# Approximate values from a learned model for known or invented materials

According to an ML model of a dielectric-dependent hybrid with spin–orbit coupling, the β-AlGaO3/β-In0.25Ga1.75O3 heterojunction, (−201) orientation, at the in-plane lattice constant of β-In0.25Ga1.75O3 (remark: this method failed a lab check) has an electron barrier from the first layer into the second layer of -0.80 eV.

At the ML model of a dielectric-dependent hybrid with spin–orbit coupling level, the BaTi0.5Ge0.5O3/LaAl0.75In0.25O3 heterojunction, (001) orientation, at the in-plane lattice constant of Sr0.5Pb0.5Zr0.25Ti0.75O3 (remark: this method failed a lab check) shows an electron barrier from the first layer into the second layer of 1.83 eV.

According to an ML model of a dielectric-dependent hybrid with spin–orbit coupling, the β-Al0.75In0.25GaO3/β-Al0.5In0.25Ga1.25O3 heterojunction, (−201) orientation, at the in-plane lattice constant of β-Al0.5Ga1.5O3 (remark: this method failed a lab check) has an electron barrier from the first layer into the second layer of -0.25 eV.

According to an ML model of a dielectric-dependent hybrid with spin–orbit coupling, the β-AlGaO3/β-Al0.75In0.5Ga0.75O3 heterojunction, (001) orientation, at the in-plane lattice constant of β-Al1.5In0.5O3 (remark: this method failed a lab check) has an electron barrier from the first layer into the second layer of -0.84 eV.